These calculated values have been blurred a little, so none is exact

approximate HSE06 run on β-Ga2O3, complex of iron at a gallium site and sulfur replacing an oxygen atom (remark: Fe_Ga–S_O(+6) may not be converged; the host may rearrange around Fe_Ga–S_O(+6); S_O(+4) may not be converged; the host may rearrange around S_O(+4)) finished: charge-conserving binding energy for Fe_Ga(+1) + S_O(+4) + h⁺ → Fe_Ga–S_O(+6) = 0.77 eV
approximate HSE06 run on 4H-SiC, single Ga atom replacing Si directly beside a vacant Si site (remark: Ga_Si–v_Si(-1) can rearrange into a lower defect; Ga_Si–v_Si can rearrange into a lower defect; v_Si can rearrange into a lower defect) finished: reaction energy gain for Ga_Si(-1) + v_Si(0) → Ga_Si–v_Si(-1) = -0.53 eV
approximate HSE06 run on silicon, nearest-neighbour pair of interstitial Cr and Ge substituting for Si finished: pair binding energy at total charge +1 = -0.1 eV
approximate HSE06 run on cuprite (Cu2O), Cl on the O sublattice in the first coordination shell of the O vacancy (remark: the host may rearrange around Cl_O(-1)) finished: binding energy when E_F lies at the conduction band's bottom = 0.17 eV
approximate HSE06 run on polar orthorhombic HfO2 (space group Pca21), single O vacancy next to one Mg atom in place of a host Hf atom finished: complex binding energy, Mg_Hf(-2) + v_O(+2) → Mg_Hf–v_O(0) = 1.24 eV
approximate HSE06 run on hexagonal GaN, Be occupying one Ga site immediately neighbouring the Be_Ga substitutional defect finished: binding energy (positive if they attract) (between neutral defects) = 0.4 eV
approximate HSE06 run on wurtzite AlN, Zn on Al's site next to Zn on Al's site finished: neutral complex dissociation energy = 0.08 eV
approximate HSE06 run on θ-Al2O3, vacant oxygen site next to a V_O vacancy finished: binding energy for all-neutral constituents = 0.77 eV